Estimates, from a fitted model

Columns: ML-estimated mean atomic volume [Å³]; ML-estimated shear modulus G [GPa]; ML-estimated T_m [K]; ML-estimated bulk modulus B [gigapascals]
BaTiSiO5 | 13.19, 60, 1700, 106
AlSnSrH | 22.6, 30, 991, 40.2
TiAlAs3Ir3Pd2 | 15.21, 56, 1483, 183
Mg4H6S3N8O8 | 10.97, 20, 709, 31.8
KV3CuO9 | 13.93, 25, 1120, 47.5
BeRb2C4O8 (Pnma) | 13.99, 16, 805, 32.3
Ni9Sn2Y | 13.52, 65, 1520, 159
Na3CaBi2 | 29.8, 15, 1009, 26.3